Estimates for ideal, clean interfaces

[estimated r²SCAN+rVV10] Pm-3m NiAl(111) on F-43m CuI(111)A (remark: this method failed a lab check: work of separation): work of separation = 1.63 J/m²
[estimated r²SCAN+rVV10] Cd(0001) (P6_3/mmc)/Ti2N(110) (P4_2/mnm) stack: work of separation = 2.63 J/m²
[estimated r²SCAN+rVV10] ZrNi3(10-11) (P6_3/mmc)/CoSn(10-10) (P6/mmm) stack: work of separation = 4.2 J/m²
[estimated r²SCAN+rVV10] YPd3(100) (Pm-3m)/In(101) (I4/mmm) stack: work of separation = 2.98 J/m²